Estimates, from a fitted model

For each compound: ML-estimated dielectric constant; ML-estimated melting point [kelvin]; ML-estimated Debye temperature θ_D [kelvins]; ML-estimated formation enthalpy [eV per atom]; ML-estimated room-temperature thermal conductivity [W m⁻¹ K⁻¹]
KAgWO$_4$ (Fd-3m), 8.2 1006 190 -1.84 1.01
Sr$_3$FeNb$_2$O$_9$, 35.5 1954 460 -3.00 1.81
CaCr2(TeO3)4, 12.1 1302 340 -1.73 1.51
YbZrCrPbS$_6$, 31.2 1513 260 -1.41 1.08
La$_2$Ti$_2$GeO$_9$, 31.8 1749 450 -3.27 1.70
Na$_{0.95}$Li$_{0.05}$AgMoO$_4$, 8.0 963 270 -1.69 1.11
CaGe2(BO4)2, 8.0 1479 560 -2.53 3.71
HoNbSiO$_6$, 16.7 1955 500 -3.33 2.75